Machine-learning estimates, not calculations

With ML-estimated r2SCAN+rVV10, we obtain for monoclinic LuNbO4(010) grown on tetragonal RbAlF4(001) a work of separation of 0.21 J m⁻².